Estimates, from a fitted model

# ML-estimated lattice constant c [Å]; ML-estimated H_V [GPa]; ML-estimated bulk modulus B [GPa]; ML-estimated Debye temperature [kelvin]; ML-estimated thermal conductivity κ [W/(m K)]
tetragonal KSr₂F₅ (P4₂/nbc, tetragonal) | 9.66 1.14 49.2 339 2.52
La2O2CN2 (P-3m1) | 9.41 4.92 104 285 4.42
trigonal EuCu₃O₆H₆Cl₀.₇₂Br₂.₂₈ (P-3m1, trigonal) | 6.35 2.76 38.1 272 2.32
tetragonal Cu₃Sb₀.₆₈Sn₀.₃₂S₄ (I-42m, tetragonal) | 11.10 2.43 71 293 2.24
P2PtS6 (P-31m) | 7.89 2.01 25.8 223 8.1
hexagonal SrHfSi₃O₉ (P-6c2, hexagonal) | 9.48 8.8 120 513 2.52
tetragonal ErBi₂Se₄I (P4/mmm, tetragonal) | 16.08 1.11 38.7 169 0.53
trigonal LiYbSbF₆ (P-31c, trigonal) | 9.54 3.28 51 304 1.77